| Crystal | Space group | Case | Theory | Result |
|---|---|---|---|---|
| W3HfCs2O12 | P4_332, cubic | - | ML-r²SCAN | r2SCAN gap without SOC 3.62 eV |
| Mo2MgDy2Ra3O13 | Fd-3m, cubic | temperature: 300 K | ML-r²SCAN | lattice thermal conductivity κ_L for 100 nm grains 2.01 W m⁻¹ K⁻¹ |
| Y2IrGa10 | I4/mmm | - | ML-r²SCAN | ε_2 at 633 nm 31.5 |
| Ag2GaAl2 | C2/m | - | ML-r²SCAN | lowest plasmon energy 12.5 eV |